A fitted model's guesses for known or invented materials.

When monoclinic Mg4O16Pd2VW2 (P21/c) is calculated with ML-DFT-r2SCAN, the average linear thermal expansivity at T = 300 K is 7 10⁻⁶/K.
We ran ML-DFT-HSE06 on orthorhombic K3Se4Ta (Pnma) and found that its estimated bandgap energy is 3.1 eV.